Learned estimates of DFT results for materials that may not exist (not calculations):

Task: estimate the ML model of a dielectric-dependent hybrid + SOC result for SrZr0.25Ge0.75O3/BiAl0.25Sc0.75O3 on SrTiO3(001) (remark: this method failed a lab check).
Answer: ΔEc (BiAl0.25Sc0.75O3 relative to SrZr0.25Ge0.75O3) -0.25 eV

Task: estimate the ML model of a dielectric-dependent hybrid + SOC result for NaSbO3/CaZrO3 on Ca0.5Pb0.5SnO3(001) (remark: this method failed a lab check).
Answer: ΔEc (CaZrO3 relative to NaSbO3) 3.44 eV

Task: estimate the ML model of a dielectric-dependent hybrid + SOC result for the Sr0.5Pb0.5Zr0.75Hf0.25O3/YInO3 heterojunction, pseudomorphic on BaTiO3(001) (remark: this method failed a lab check).
Answer: ΔEc (YInO3 relative to Sr0.5Pb0.5Zr0.75Hf0.25O3) 0.26 eV

Task: estimate the ML model of a dielectric-dependent hybrid + SOC result for the β-Al0.5Ga1.5O3/β-In0.5Ga1.5O3 heterojunction, pseudomorphic on β-Ga2O3(001) (remark: this method failed a lab check).
Answer: ΔEc (β-In0.5Ga1.5O3 relative to β-Al0.5Ga1.5O3) -0.72 eV

Q: What does an ML model of a dielectric-dependent hybrid + SOC give for the LaAl0.5In0.5O3/KTaO3 heterojunction, pseudomorphic on LaAl0.25Y0.75O3(001) (remark: this method failed a lab check)?
A: The ΔEc (KTaO3 relative to LaAl0.5In0.5O3) is -2.26 eV.

Q: What does an ML model of a dielectric-dependent hybrid + SOC give for the Ca0.5Pb0.5Zr0.75Ti0.25O3/NaSbO3 heterojunction, pseudomorphic on SrTiO3(001) (remark: this method failed a lab check)?
A: The ΔEc (NaSbO3 relative to Ca0.5Pb0.5Zr0.75Ti0.25O3) is -1.99 eV.

Q: What does an ML model of a dielectric-dependent hybrid + SOC give for BaSn0.5Ti0.5O3/BaSnO3 on Ba0.5Pb0.5ZrO3(001) (remark: this method failed a lab check)?
A: The ΔEc (BaSnO3 relative to BaSn0.5Ti0.5O3) is -1.87 eV.

Q: What does an ML model of a dielectric-dependent hybrid + SOC give for PbZr0.75Ti0.25O3/PbZrO3 on PbZr0.75Sn0.25O3(001) (remark: this method failed a lab check)?
A: The ΔEc (PbZrO3 relative to PbZr0.75Ti0.25O3) is 0.27 eV.

Task: estimate the ML model of a dielectric-dependent hybrid + SOC result for the Y0.5Bi0.5InTe3/KTaO3 heterojunction, pseudomorphic on YInO3(001) (remark: this method failed a lab check).
Answer: ΔEc (KTaO3 relative to Y0.5Bi0.5InTe3) -0.37 eV

Task: estimate the ML model of a dielectric-dependent hybrid + SOC result for the SrHfO3/BiAlO3 heterojunction, pseudomorphic on CaSnO3(001) (remark: this method failed a lab check).
Answer: ΔEc (BiAlO3 relative to SrHfO3) -2.43 eV

Task: estimate the ML model of a dielectric-dependent hybrid + SOC result for β-Al0.5In0.25Ga1.25O3/β-Al1.5In0.25Ga0.25O3 on β-AlGaO3(001) (remark: this method failed a lab check).
Answer: ΔEc (β-Al1.5In0.25Ga0.25O3 relative to β-Al0.5In0.25Ga1.25O3) 0.72 eV

Q: What does an ML model of a dielectric-dependent hybrid + SOC give for the β-AlGaO3/β-Al1.5Ga0.5O3 heterojunction, pseudomorphic on β-Al0.75Ga1.25O3(010) (remark: this method failed a lab check)?
A: The ΔEc (β-Al1.5Ga0.5O3 relative to β-AlGaO3) is 0.40 eV.

Q: What does an ML model of a dielectric-dependent hybrid + SOC give for the Ca0.5Pb0.5HfO3/Ba0.5Pb0.5SnO3 heterojunction, pseudomorphic on LaInO3(001) (remark: this method failed a lab check)?
A: The ΔEc (Ba0.5Pb0.5SnO3 relative to Ca0.5Pb0.5HfO3) is -2.45 eV.

Task: estimate the ML model of a dielectric-dependent hybrid + SOC result for the β-Al1.25In0.5Ga0.25O3/β-Al0.5In0.5GaO3 heterojunction, pseudomorphic on β-Ga2O3(001) (remark: this method failed a lab check).
Answer: ΔEc (β-Al0.5In0.5GaO3 relative to β-Al1.25In0.5Ga0.25O3) -0.47 eV

Q: What does an ML model of a dielectric-dependent hybrid + SOC give for the KNbO3/PbTi0.25Ge0.75O3 heterojunction, pseudomorphic on SrTiO3(001) (remark: this method failed a lab check)?
A: The ΔEc (PbTi0.25Ge0.75O3 relative to KNbO3) is 0.65 eV.

Q: What does an ML model of a dielectric-dependent hybrid + SOC give for β-In0.25Ga1.75O3/β-Al1.25Ga0.75O3 on β-Al0.75In0.25GaO3(−201) (remark: this method failed a lab check)?
A: The ΔEc (β-Al1.25Ga0.75O3 relative to β-In0.25Ga1.75O3) is 1.05 eV.

Q: What does an ML model of a dielectric-dependent hybrid + SOC give for β-Al0.75In0.25GaO3/β-Al1.25Ga0.75O3 on β-Al1.25Ga0.75O3(001) (remark: this method failed a lab check)?
A: The ΔEc (β-Al1.25Ga0.75O3 relative to β-Al0.75In0.25GaO3) is 0.82 eV.

Task: estimate the ML model of a dielectric-dependent hybrid + SOC result for the β-Ga2O3/β-Al0.5In0.5GaO3 heterojunction, pseudomorphic on β-AlGaO3(−201) (remark: this method failed a lab check).
Answer: ΔEc (β-Al0.5In0.5GaO3 relative to β-Ga2O3) 0.00 eV

Q: What does an ML model of a dielectric-dependent hybrid + SOC give for Ca0.5Pb0.5HfO3/YIn0.5Lu0.5O3 on SrZrO3(001) (remark: this method failed a lab check)?
A: The ΔEc (YIn0.5Lu0.5O3 relative to Ca0.5Pb0.5HfO3) is 0.52 eV.

Q: What does an ML model of a dielectric-dependent hybrid + SOC give for the SrZrO3/KTaO3 heterojunction, pseudomorphic on NdScO3(001) (remark: this method failed a lab check)?
A: The ΔEc (KTaO3 relative to SrZrO3) is -1.85 eV.

Task: estimate the ML model of a dielectric-dependent hybrid + SOC result for the NaTaO3/KTaO3 heterojunction, pseudomorphic on GdScO3(001) (remark: this method failed a lab check).
Answer: ΔEc (KTaO3 relative to NaTaO3) -0.38 eV

Q: What does an ML model of a dielectric-dependent hybrid + SOC give for the Ba0.5Ca0.5HfO3/BaSnO3 heterojunction, pseudomorphic on SrSnO3(001) (remark: this method failed a lab check)?
A: The ΔEc (BaSnO3 relative to Ba0.5Ca0.5HfO3) is -2.78 eV.

Task: estimate the ML model of a dielectric-dependent hybrid + SOC result for β-Al1.5Ga0.5O3/β-Al0.5In0.25Ga1.25O3 on β-In0.25Ga1.75O3(001) (remark: this method failed a lab check).
Answer: ΔEc (β-Al0.5In0.25Ga1.25O3 relative to β-Al1.5Ga0.5O3) -0.99 eV

Task: estimate the ML model of a dielectric-dependent hybrid + SOC result for the PbZr0.75Ti0.25O3/YGa0.25Lu0.75O3 heterojunction, pseudomorphic on PbSnO3(001) (remark: this method failed a lab check).
Answer: ΔEc (YGa0.25Lu0.75O3 relative to PbZr0.75Ti0.25O3) 2.22 eV

Task: estimate the ML model of a dielectric-dependent hybrid + SOC result for β-Al0.25In0.5Ga1.25O3/β-Al0.75Ga1.25O3 on β-Ga2O3(−201) (remark: this method failed a lab check).
Answer: ΔEc (β-Al0.75Ga1.25O3 relative to β-Al0.25In0.5Ga1.25O3) 0.63 eV

Q: What does an ML model of a dielectric-dependent hybrid + SOC give for the SrZr0.75Sn0.25O3/PbSnO3 heterojunction, pseudomorphic on La0.5Bi0.5In0.5Lu0.5O3(001) (remark: this method failed a lab check)?
A: The ΔEc (PbSnO3 relative to SrZr0.75Sn0.25O3) is -2.25 eV.

Task: estimate the ML model of a dielectric-dependent hybrid + SOC result for the LaSc0.5In0.5O3/K0.5Na0.5NbO3 heterojunction, pseudomorphic on BaSnO3(001) (remark: this method failed a lab check).
Answer: ΔEc (K0.5Na0.5NbO3 relative to LaSc0.5In0.5O3) -3.28 eV

Q: What does an ML model of a dielectric-dependent hybrid + SOC give for the β-Ga2O3/β-AlIn0.25Ga0.75O3 heterojunction, pseudomorphic on β-Al1.25In0.25Ga0.5O3(010) (remark: this method failed a lab check)?
A: The ΔEc (β-AlIn0.25Ga0.75O3 relative to β-Ga2O3) is 0.62 eV.

Q: What does an ML model of a dielectric-dependent hybrid + SOC give for the K0.5Na0.5Ta0.5Sb0.5O3/K0.5Na0.5NbO3 heterojunction, pseudomorphic on LaYO3(001) (remark: this method failed a lab check)?
A: The ΔEc (K0.5Na0.5NbO3 relative to K0.5Na0.5Ta0.5Sb0.5O3) is -1.12 eV.

Task: estimate the ML model of a dielectric-dependent hybrid + SOC result for the β-Al1.5In0.25Ga0.25O3/β-Al0.5In0.25Ga1.25O3 heterojunction, pseudomorphic on β-Al0.75In0.25GaO3(−201) (remark: this method failed a lab check).
Answer: ΔEc (β-Al0.5In0.25Ga1.25O3 relative to β-Al1.5In0.25Ga0.25O3) -0.71 eV

Task: estimate the ML model of a dielectric-dependent hybrid + SOC result for the SrSnO3/CaSnO3 heterojunction, pseudomorphic on SrHfO3(001) (remark: this method failed a lab check).
Answer: ΔEc (CaSnO3 relative to SrSnO3) 0.21 eV

Q: What does an ML model of a dielectric-dependent hybrid + SOC give for LaAl0.5Lu0.5O3/BiScO3 on KTaO3(001) (remark: this method failed a lab check)?
A: The ΔEc (BiScO3 relative to LaAl0.5Lu0.5O3) is -2.34 eV.